1. amorphous germanium-tellurium (47 at.% Ge and 53 at.% Te): an ML model of a learned potential density 5.5 g/cm³